CuZn2AlS4 (Pc, monoclinic); ML-r²SCAN; electronic dielectric permittivity εel (r2SCAN meta-GGA): 5.74
alpha-Ti2Se; ML-r²SCAN; incompressibility: 137 GPa
Ag2PO3F (C2/c, monoclinic), N_{O} center; ML-DD-RSH-CAM (remark: further charges may be stable); ε(0/-) − Ev: 2.52 eV
Pu3GeSe4 (Pm-3m); ML-r²SCAN+rVV10; incompressibility: 66 GPa
junction between β-Ga1.5Al0.5O3 and β-Al1.25In0.25Ga0.5O3 on a (−201) β-Al0.75Ga1.25O3 substrate; an ML model of a dielectric-dependent hybrid + SOC (remark: this method failed a lab check); VBO (β-Al0.5Ga1.5O3 relative to β-Al1.25In0.25Ga0.5O3): 0.03 eV
HfCo5Ni9Sn (P4/m, tetragonal); ML-r²SCAN; incompressibility: 197 GPa
Nb3Ge2(110) (P4/mbm, tetragonal); ML-r²SCAN; work function Φ: 4.44 eV
amorphous Sr0.48Si0.47Ti0.05OxNy (N/(N+O) = 0.25); ML-r²SCAN (remark: a learned potential made the glass); predicted Eg including tail states: 2.92 eV
Ba2AlSbS5 (Pnma); ML-r²SCAN+rVV10; average electron effective mass: 0.94 mₑ
Ta3Ge2C2 (P63/mmc); ML-r²SCAN; incompressibility: 208 GPa
TiRh2Pt (P4/mmm, tetragonal); ML-r²SCAN; Drude plasma frequency: 5.55 eV
trigonal La2O2S(0001)/rhombohedral RbHoSe2(10-14) interface; ML-r²SCAN+rVV10 (remark: this method failed a lab check); separation work: 0.77 J/m2